La3Mg2Mo2 (C2/m)
functional: ML-DFT (r2SCAN)
spin polarisation of current: 4 %